Machine-learning estimates (not simulated directly):

ML-r²SCAN+rVV10 with HSE06 band edges run on Fm-3m RbH(100)/F-43m TiNiSn(110) heterointerface, lattice match 2 finished: VBM of RbH relative to TiNiSn = -2.41 eV
ML-r2SCAN run on crystalline Re3TiN4 on Al2O3 (remark: a learned potential made the glass; this method failed a lab check) finished: EWF = 4.97 eV
ML-r²SCAN with hybrid band edges run on Ho0.6Hf0.4O1.7/4H-SiC (remark: a learned potential made the glass; this method failed a lab check; 4f levels left out) finished: CBM of Ho0.6Hf0.4O1.7 relative to 4H-SiC = 0.33 eV
ML-r²SCAN+rVV10 with HSE06 band edges run on Pm-3m YAg(111) deposited on F-43m GaAs(100) (remark: this method failed a lab check) finished: Schottky barrier Φ_n = 0.73 eV
ML-r²SCAN with HSE06 band edges run on NaAsSe2 [Cc], As_Na center (remark: further charges may be stable) finished: (+/0) defect level above the top of the valence band = 1.25 eV
ML-r2SCAN run on Ho2Zr3Cr6N14 [Pbcn] finished: bulk modulus K = 216 GPa
ML-r2SCAN run on Y5Au3 [P4/mmm] finished: predicted band-gap energy = 0.00 eV
ML-r²SCAN+rVV10 run on SnS monolayer/VTe2 finished: unrelaxed work of adhesion = 0.35 J/m²